Estimates, from a fitted model

Columns: ML-estimated direct energy gap [eV]; ML-estimated highest phonon frequency [cm⁻¹]
N3AlC is 5.0 2300
Ni0.95Cr0.05WO4 is 2.9 910
Sn0.91In0.09S is 1.3 280
CsCdAsS4 is 3.2 430
FeSi3Sb3 is 0.63 420
Mn2Mg4Ru3O14 is 1.0 730
KMgSbS4 is 3.0 410
Ce3BiS4I4 is 1.5 300
RuSi3Ge3 is 0.66 420
Sb2Se5 is 1.3 250
Pr3HfBrN4 is 2.6 660
Rb2HfO3 is 5.2 660
Na7Ni2H11 is 2.3 1400
Ba5MnO6 is 2.7 460
Co4O3 is 1.8 550
SbP0.12O1.88 is 3.8 930